Estimates, from a fitted model

For each compound: ML-estimated compression modulus [GPa]; ML-estimated hardness [HV]; ML-estimated θ_D [K]
Yb6HfCr6C10: 157, 1200, 377
P63/mmc Ti0.2W0.8: 269, 779, 359
S$_2$RhBi: 73, 220, 231
As$_2$CaSn$_2$: 48.9, 270, 247
Cs$_{0.6}$LaFe$_{3.4}$Sb$_{12}$: 81, 420, 280
SnS$_4$O$_{11}$: 16.3, 270, 252
Ga$_3$Sn$_2$Br$_2$Cl$_{11}$: 14.2, 100, 154
CsEuFe4P4: 58, 625, 334